Compound & Symmetry & Method & Mean electron mass [m_e] \\
\hline
cubic MgBe$_3$Te$_4$ & P$\bar{4}$3m & ML-r2SCAN & 0.4 \\
orthorhombic BaB$_2$H$_8$ & Immm & ML-r2SCAN & 0.8 \\
hexagonal NH$_4$In(HPO$_3$)$_2$ & P6$_3$mc & ML-r²SCAN+rVV10 & 0.6 \\
triclinic C$_{12}$H$_{16}$B$_2$CaO$_6$ & P$\bar{1}$ & ML-r²SCAN+rVV10 & 7 \\
cubic Cs$_4$(O$_2$)$_6$Cl & Im$\bar{3}$ & ML-r2SCAN & 4 \\
AcInSe2 & I41/amd & ML-r2SCAN & 0.4 \\
tetragonal BaZn$_2$PbClF$_{13}$ & I$\bar{4}$ & ML-r2SCAN & 12 \\
BaTb2PdO5 & Pnma & ML-r2SCAN & 7 \\
cubic Fr₂RbInCl₆ & Fm3̄m, No. 225 & ML-r²SCAN+rVV10 & 0.5 \\
triclinic MgSbS$_2$F & P$\bar{1}$ & ML-r²SCAN+rVV10 & 0.4 \\
monoclinic NpOBr$_2$ & Cm & ML-r²SCAN+rVV10 & 10 \\
tetragonal MoOBr$_3$ & P4$_2$/mnm & ML-r²SCAN+U+rVV10 & 2.3 \\